Calculated results with some random noise added

* HfO2 in P21/c, Br migration by the interstitial mechanism, monoclinic, charge +1: approximate hybrid DFT (HSE06) migration barrier (within the (1 0 0) plane) 2.08 eV
* HfZrO4 in Pc, Br migration by the interstitial mechanism, ordered ferroelectric, charge -1: approximate DFT (r2SCAN) (remark: In r2SCAN a form with the displaced host atom further from the guest, or the host further rearranged, lies up to 0.6 eV below the lowest compact form) migration barrier (along [1 0 0]) 0.69 eV
* corundum Al₂O₃, interstitial Be diffusion, 2+ charge state: approximate hybrid DFT (HSE06) migration barrier (in all three dimensions) 1.94 eV
* SrTiO3 in I4/mcm, F migration by the interstitial mechanism, tetragonal, charge -1: approximate DFT (r2SCAN) migration barrier (within the (1 1 0) plane) 0.84 eV